# Values estimated by a neural network for real and hypothetical materials (not simulated directly)

Zr6Si3Sn2C (space group C2/m); ML-r²SCAN; bulk modulus B0: 121 GPa
Sc2SrTe4 (space group P4/nbm), V(Te) defect, in the growth environment that most promotes this defect; ML-r²SCAN+rVV10 with HSE06 band edges (remark: further charges may be stable); energy of defect formation with the Fermi level at the gap centre: 1.3 eV